triclinic LaAuOSe (space group P1, No. 1) by ML-r2SCAN meta-GGA → highest polar longitudinal optical phonon frequency 530 cm⁻¹
tetragonal Hg2CuO2F2 (space group I4/mmm, No. 139) by ML-r2SCAN and HSE06 → highest polar longitudinal optical phonon frequency 644 cm⁻¹
orthorhombic MgYAgTe2Se (space group Cmcm, No. 63) by ML-r2SCAN+rVV10 and r2SCAN → highest polar longitudinal optical phonon frequency 256 cm⁻¹
BaZr(GaO3)2 (space group R-3c) by ML-r2SCAN meta-GGA → highest polar longitudinal optical phonon frequency 756 cm⁻¹
tetragonal TaNbO5 (space group P4/n, No. 85) by ML-r2SCAN meta-GGA → highest polar longitudinal optical phonon frequency 963 cm⁻¹
Ta3Mn4Fe4AsO24 (space group I-4m2) by ML-r2SCAN+U and HSE06 → highest polar longitudinal optical phonon frequency 880 cm⁻¹
trigonal Pr2O3 (space group P-3m1, No. 164) by ML-r2SCAN and r2SCAN+rVV10 → highest polar longitudinal optical phonon frequency 576 cm⁻¹
SrB2O3(OH)2 (space group P31m) by ML-r2SCAN meta-GGA → highest polar longitudinal optical phonon frequency 3483 cm⁻¹
monoclinic Sr2VO4 (space group P2_1/c, No. 14) by ML-r2SCAN+U and HSE06 → highest polar longitudinal optical phonon frequency 832 cm⁻¹
triclinic Ag3TaF8 (space group P1, No. 1) by ML-PBEsol+U → highest polar longitudinal optical phonon frequency 660 cm⁻¹
monoclinic CeTaO4 (space group P2_1/c, No. 14) by ML-r2SCAN+U and HSE06 → highest polar longitudinal optical phonon frequency 821 cm⁻¹
triclinic MoAs4O12 (space group P-1, No. 2) by ML-r2SCAN+U and HSE06 → highest polar longitudinal optical phonon frequency 984 cm⁻¹